# Predictions of a model fitted to DFT for known or invented materials (not simulated directly)

ML-HSEsol run on MgZn7O8 [F-43m] finished: estimated electronic band gap = 2.82 eV
ML-r²SCAN+rVV10 run on Rh(111)/monolayer MoSSe (Se side down) contact finished: unrelaxed separation energy per unit area = 1.40 J m⁻²
ML-r²SCAN with HSE06 band edges run on Mg2P2O7 [C2/m], Li on Mg's site (remark: further charges may be stable) finished: trap level Et − Ev (0/-) = 1.82 eV
ML-r²SCAN+rVV10 with HSE06 band edges run on ilmenite-type CaSnO3(01-12)/Al4SiC4(10-10) heterostructure finished: hole barrier from CaSnO3 into Al4SiC4 = -3.05 eV
ML-r2SCAN meta-GGA run on Tl3Ta on amorphous ZrO2 (remark: a learned potential made the glass; this method failed a lab check) finished: effective workfunction Φ_eff = 3.95 eV
ML-r²SCAN+rVV10 run on Hf14BeSi7Te15 [I-4m2, #119] finished: B0 = 45.7 GPa
ML-r²SCAN with HSE06 band edges run on AuSb2 on diamond(001) (remark: this method failed a lab check) finished: electron Schottky barrier = 4.42 eV
ML-r²SCAN with hybrid band edges run on interface between Y0.7Lu0.3O0.91N0.39 and GaN (remark: a learned potential made the glass; this method failed a lab check) finished: conduction-band offset ΔEc (Y0.7Lu0.3O0.91N0.39 relative to GaN) = 0.81 eV
ML-r2SCAN meta-GGA run on Ca2Lu2Fe7Re7Si2 [P-3m1] finished: estimated electronic band gap = 0.00 eV
ML-r2SCAN meta-GGA run on TaCl2 [P6/mmm, #191], v_Ta (q = 0), Ta-rich conditions finished: defect formation enthalpy ΔHf = 1.10 eV
ML-r²SCAN+rVV10 run on amorphous Hf–Zn–Ca–O (18.4 at.% Hf, 17.6 at.% Zn, 4.9 at.% Ca and 59.2 at.% O) (remark: a learned potential made the glass) finished: mass per unit volume = 7.33 g/cm^3
ML-HSE06 hybrid DFT run on Ga2O3 [C2/m, #12], In_Ga (remark: further charges may be stable) finished: trap level Et − Ev (0/-) = 4.74 eV